Approximate values: calculated results with some random noise added.

With approximate HSE06, the pairing energy (neutral pair from neutral constituents, > 0 is attractive) for the Zr-Zr pair (Zr_Ga–Zr_Ga) in monoclinic Ga2O3 is about -0.50 eV.
In the approximate HSE06 description of the N-Y pair (N_O–Y_Hf) in polar orthorhombic HfO2 (Pca21), the pairing energy (neutral pair from neutral constituents, > 0 is attractive) is about 1.37 eV.
For the pairing energy (neutral pair from neutral constituents, > 0 is attractive) for Bi on Si's site next to Te on Si's site in diamond cubic Si (Fd-3m), the approximate HSE06 value is 0.50 eV.
For the pairing energy (neutral pair from neutral constituents, > 0 is attractive) of Cl on Se's site next to N on Se's site in zinc-blende ZnSe (F-43m), approximate HSE06 yields about 2.58 eV.
Turning to the Sn-Sn pair (Sn_In–Sn_In) in indium gallium zinc oxide (InGaZnO4) (P2/m, ordered alloy), the approximate HSE06 pairing energy (neutral pair from neutral constituents, > 0 is attractive) amounts to about -0.03 eV.
Evaluating the pairing energy (neutral pair from neutral constituents, > 0 is attractive) for the Mg-H pair (Mg_Hf–H_i) in monoclinic HfO2 with approximate HSE06 gives about 4.6 eV.
Density functional theory with approximate HSE06 puts the pairing energy (neutral pair from neutral constituents, > 0 is attractive) for the Zn-H pair (Zn_Ga–H_i) in zincblende GaAs at about 1.84 eV.
At the approximate HSE06 level, the pairing energy (neutral pair from neutral constituents, > 0 is attractive) for the Zr-Zr pair (Zr_Sc–Zr_Sc) in cubic Sc2O3 is about 0.80 eV.
According to approximate HSE06, the pairing energy (neutral pair from neutral constituents, > 0 is attractive) for the Mg-H pair (Mg_Ti–H_i) in anatase TiO2 equals 3.4 eV.
